Machine-learning estimates, not calculations

surrogate r2SCAN+rVV10 gives Pm-3m ScRh3(110) on R-3m Th3N4(01-15) (remark: this method failed a lab check: work of separation) a work of separation of 2.38 J/m².

surrogate r2SCAN+rVV10 gives P6/mmm TiB2(10-12) on P42/mnm IrO2(100) a work of separation of 4.28 J/m².

surrogate r2SCAN+rVV10 gives the monoclinic Nb2Se(100)/cubic Pd3Sn(110) interface a work of separation of 2.4 J/m².

surrogate r2SCAN+rVV10 predicts that the hexagonal Ti(0001)/orthorhombic NiGe(011) interface has a work of separation of 3.8 J/m².

surrogate r2SCAN+rVV10 gives the orthorhombic Ba2ZnSb2(011)/c-BN(110) interface a work of separation of 0.57 J/m².

surrogate r2SCAN+rVV10 predicts that the hexagonal BaAg5(11-21)/antiperovskite K3AuO(100) interface (remark: this method failed a lab check: work of separation) has a work of separation of 0.87 J/m².

surrogate r2SCAN+rVV10 gives I4/m Ti4O5(001) on Fm-3m NbN(100) a work of separation of 2.13 J/m².

surrogate r2SCAN+rVV10 predicts that the η′-Cu6Sn5(100)/cubic LuPd(100) interface has a work of separation of 2.71 J/m².

surrogate r2SCAN+rVV10 gives the hexagonal BaAgP(11-20)/cubic InAs(111)A interface a work of separation of 1.01 J/m².

surrogate r2SCAN+rVV10 gives CuPd(110) on PtSi(111) (MnP structure) (remark: this method has passed no lab check, and failed one on pairs that react) a work of separation of 3.18 J/m².

surrogate r2SCAN+rVV10 predicts that the ilmenite-structured ZnTiO3(10−14)/Li(110) interface (remark: this method failed a lab check: a work of adhesion's change between two substrates) has a work of separation of 1.92 J/m².

surrogate r2SCAN+rVV10 gives the hexagonal MgB2(10-11)/cubic Ca(100) interface a work of separation of 1.76 J/m².

surrogate r2SCAN+rVV10 predicts that the hexagonal BaAg5(11-21)/cubic KBr(100) interface (remark: this method failed a lab check: work of separation) has a work of separation of 0.38 J/m².

surrogate r2SCAN+rVV10 gives the trigonal Sc2C(0001)/hexagonal MgB2(10-11) interface a work of separation of 3.18 J/m².

surrogate r2SCAN+rVV10 gives P42/mnm IrO2(101) on R-3m CsICl2(01-12) (remark: this method failed a lab check: work of separation) a work of separation of 0.73 J/m².

surrogate r2SCAN+rVV10 predicts that the hexagonal ZrB2(10-11)/hexagonal MoS2(0001) interface (remark: this method failed a lab check: work of separation) has a work of separation of 0.81 J/m².

surrogate r2SCAN+rVV10 gives the rhenium diboride-structured ReB2(11−20)/Ba(110) interface (remark: this method has passed no lab check, and failed one on pairs that react) a work of separation of 2.4 J/m².

surrogate r2SCAN+rVV10 predicts that the CrB-type TaB(001)/body-centered tetragonal In(101) interface has a work of separation of 2.56 J/m².

surrogate r2SCAN+rVV10 gives the rhombohedral Ni3S2(01-12)/cubic Ge(110) interface (remark: this method failed a lab check: work of separation) a work of separation of 2.42 J/m².

surrogate r2SCAN+rVV10 predicts that the cubic ScPt(110)/TiO2(101) (P42/mnm) interface (remark: this method failed a lab check: work of separation) has a work of separation of 2.34 J/m².

surrogate r2SCAN+rVV10 gives the rhombohedral PtTe(0001)/orthorhombic BaI2(001) interface (remark: this method failed a lab check: work of separation) a work of separation of 0.31 J/m².

surrogate r2SCAN+rVV10 gives the C15 LuIr2(110)/hexagonal Tm(10-10) interface a work of separation of 4.33 J/m².

surrogate r2SCAN+rVV10 predicts that the tetragonal TeO2(101)/olivine-type BeAl2O4(010) interface has a work of separation of 1.11 J/m².

surrogate r2SCAN+rVV10 predicts that Fd-3m ZnAl2S4(100) on Fm-3m NaH(100) has a work of separation of 0.27 J/m².